Surrogate-model predictions for known or invented materials

We ran ML-r2SCAN+rVV10 on aluminum phosphate (10−12) covered by zinc (0001) (remark: this method failed a lab check) and found that its work of separation is 0.29 J/m^2.
We ran ML-r2SCAN+rVV10 on rutile-type silica (100) covered by silver (111) (remark: this method failed a lab check) and found that its work of separation is 0.37 J/m^2.
When Al-ended Ti2AlN (0001) covered by ruthenium (0001) is calculated with ML-r2SCAN+rVV10 (remark: this method failed a lab check), the work of separation is 4.78 J/m^2.
When beryllium aluminate (100) covered by silver (001) is calculated with ML-r2SCAN+rVV10 (remark: this method failed a lab check), the work of separation is 1.22 J/m^2.